# Learned estimates of DFT results for materials that may not exist (not calculations)

| Formula | Space group | Functional | Optical dielectric constant |
|---|---|---|---|
| Y2SeF4 | R-3m | ML-hybrid DFT (HSE06) | 3.79 |
| NaCdBSe3 | Cc, monoclinic | ML-hybrid DFT (HSE06) | 4.94 |
| Cd(H2VO2)2 | C2/c, monoclinic | ML-r2SCAN and r2SCAN+rVV10 | 4.61 |
| Ta3VAs5Rh5 | P-1, triclinic | ML-r2SCAN and r2SCAN+rVV10 | 21.0 |